Estimates, from a fitted model

Recall that the ML-estimated α_L of Nb5SiB2 is 9 10⁻⁶/K.